Estimates for ideal, clean interfaces

Zr3Ge (100) [P42/n] on WO3 (001) [P4/nmm] was studied in surrogate r²SCAN+rVV10 (remark: this method failed a lab check: work of separation), where its work per unit area to separate the interface into two free surfaces equals 3.4 J/m2. SrWO4 (101) [I41/a] on AlF3 (01-12) [R-3c] was studied in surrogate r²SCAN+rVV10, where its work per unit area to separate the interface into two free surfaces equals 0.4 J/m2. Within surrogate r²SCAN+rVV10, Sr(001) on Ti-ended Ti3AlC2(0001) (312 MAX structure) (remark: this method has passed no lab check, and failed one on pairs that react) is found to have a reversible work per unit area to separate the interface into two free surfaces of 1.6 J/m2. Within surrogate r²SCAN+rVV10, Ca3AsN (110) [Pnma] on BP (111)B [F-43m] is found to have a work per unit area to separate the interface into two free surfaces of 1.5 J/m2. Within surrogate r²SCAN+rVV10, WC (11-20) [P-6m2] on LaCu2 (10-11) [P6/mmm] is found to have a work per unit area to separate the interface into two free surfaces of 3.3 J/m2. Within surrogate r²SCAN+rVV10, BN (110) [F-43m] on AlF3 (01-12) [R-3c] is found to have a work per unit area to separate the interface into two free surfaces of 0.6 J/m2. the zinc blende-type BN (110)/TiN (001) interface was studied in surrogate r²SCAN+rVV10 (remark: this method failed its lab check), where its reversible work per unit area to separate the interface into two free surfaces equals 1.1 J/m2. the WSi2 (110)/K (110) interface was studied in surrogate r²SCAN+rVV10 (remark: this method has passed no lab check, and failed one on pairs that react), where its reversible work per unit area to separate the interface into two free surfaces equals 1 J/m2. Within surrogate r²SCAN+rVV10, MnGa (001) [P4/mmm] on InN (11-20) [P63mc] (remark: this method failed a lab check: work of separation) is found to have a work per unit area to separate the interface into two free surfaces of 2.7 J/m2. Within surrogate r²SCAN+rVV10, P4/mmm CuAu(110) on F-43m ZnSe(110) (remark: this method failed a lab check: work of separation) is found to have a work per unit area to separate the interface into two free surfaces of 1 J/m2. Within surrogate r²SCAN+rVV10, MoS2 (0001) [R3m] on Ba3P2O8 (01-15) [R-3m] is found to have a work per unit area to separate the interface into two free surfaces of 0.4 J/m2. Ir2P (111) [Fm-3m] on Pd7Se4 (110) [P21212] was studied in surrogate r²SCAN+rVV10, where its work per unit area to separate the interface into two free surfaces equals 2.8 J/m2.